Provenance: each value below was estimated by a machine-learned model emulating the named method, and none was calculated or measured. Some random noise has been added.

The ML-predicted HSE06 defect binding energy (pair and separate parts all uncharged, positive means bound) for 3C-SiC containing one Re atom in place of a host Si atom and the Cr_Si substitutional defect as nearest neighbours is 0.9 eV.
The value we adopt for the ML-predicted HSE06 binding energy (neutral pair relative to its separate neutral parts, positive if bound) of the nearest-neighbour pair of substitutional H on the O site and As at a site normally held by O in La2O3 (P-3m1) is 0.5 eV.
Entry for the nearest-neighbour configuration of the Hf adatom and an adsorbed Ta atom in monolayer MoS2 (remark: all defects neutral): ML-predicted HSE06 pairwise binding energy = 1.70 eV.
Question: For the 1NN complex of Au at a site normally held by Te with an added Ni atom on top of the layer in monolayer MoTe2, what is the complex binding energy (sum of the two neutral formation energies minus that of the neutral pair) in ML-predicted HSE06? Answer: 0.2 eV.
Note on Sb substituting for In and the O monovacancy side by side in crystalline InGaZnO4, with Ga and Zn ordered in rows: pair binding strength (energy by which the neutral pair lies below its separate neutral constituents) with ML-predicted HSE06 is about 0.30 eV.
For As occupying one Zn site and a single Al interstitial side by side in ZnSe (F-43m), the ML-predicted HSE06 pair dissociation energy (energy needed to split the neutral pair into isolated neutral defects) is about 2.8 eV.
In this work, the binding energy (separated minus paired, all defects neutral) for the nearest-neighbour pair of one Pd atom in place of a host Sc atom and a single Na atom replacing Sc in Sc2O3 (Ia-3) at the ML-predicted HSE06 level is 1.26 eV.
Modelling As at a site normally held by O as a nearest neighbour of a single Cr interstitial in fluorite CeO2 with ML-predicted HSE06, one finds that the pair dissociation energy (energy needed to split the neutral pair into isolated neutral defects) is 2.2 eV.
The ML-predicted HSE06 number for the pair dissociation energy (energy needed to split the neutral pair into isolated neutral defects) of InGaAs2 (P-4m2) with Au at a site normally held by Ga sitting right next to Sb occupying one As site is 0.5 eV.
Using ML-predicted HSE06, we find that the defect-defect binding energy for one H atom in an interstitial position and Re at a site normally held by Al on neighbouring sites in rhombohedral LaAlO3 (remark: all defects neutral) is 1.27 eV.
For cubic BN containing a single Zn interstitial and substitutional Nb on the B site as nearest neighbours, ML-predicted HSE06 gives the pairing energy (isolated neutral defects minus neutral pair, positive if bound) as -0.3 eV.
